Estimates for ideal, clean interfaces

* Na (110) on an antifluorite-type Na2O (111) substrate: ML-estimated r2SCAN+rVV10 (remark: this method failed a lab check: a work of adhesion's change between two substrates) separation work 0.28 J/m²
* TiB (001) [Pnma]/V3Si (110) [Pm-3n] interface: ML-estimated r2SCAN+rVV10 ideal work of separation (W_sep) 5.73 J/m²
* Ti3InN (100) [Pm-3m]/Ag (111) [Fm-3m] interface: ML-estimated r2SCAN+rVV10 ideal work of separation (W_sep) 2.19 J/m²
* Gd3NbO7 (010) [Cmcm]/Zn3Mo2O9 (001) [P21/m] interface: ML-estimated r2SCAN+rVV10 ideal work of separation (W_sep) 1.75 J/m²